## In0.1875Al0.8125As/Zn0.875Cd0.125S0.3125Se0.6875 on InP(001)
ML-HSE06 + SOC results
remark: this method failed a lab check
valence band offset (first layer relative to the second layer): 0.53 eV

## junction between GaP and Al0.75In0.25As on a (001) InP substrate
ML-HSE06 + SOC results
remark: this method failed a lab check
valence band offset (first layer relative to the second layer): 0.30 eV

## junction between In0.125Ga0.875As0.25Sb0.75 and In0.4375Al0.5625As0.375Sb0.625 on a (001) InAs substrate
ML-HSE06 + SOC results
remark: this method failed a lab check
valence band offset (first layer relative to the second layer): 0.31 eV

## junction between Ga0.3125In0.6875P and In0.4375Al0.5625As0.875Sb0.125 on a (001) InP substrate
ML-HSE06 + SOC results
remark: this method failed a lab check
valence band offset (first layer relative to the second layer): -0.23 eV